Estimated by a model fitted to DFT

| Compound | Functional | Ideal work of separation (W_sep) [J/m^2] |
|---|---|---|
| PbF₂(110) (Fm3̄m)/BaPbO₃(100) (Imma) | ML-r2SCAN+rVV10 | 0.74 |